Rough figures, taken from calculations and perturbed at random

monoclinic hafnium dioxide (P21/c, No. 14), substitutional Mg on the Hf site neighboring substitutional Ba on the Hf site
functional: approximate HSE06 hybrid DFT
remark: the host may rearrange around Ba_Hf–Mg_Hf(-2); the host may rearrange around Ba_Hf(0)
binding energy of the complex ((Ba_Hf-Mg_Hf) (q = -2) from Ba_Hf (q = 0) + Mg_Hf (q = -2), positive if bound): 1.96 eV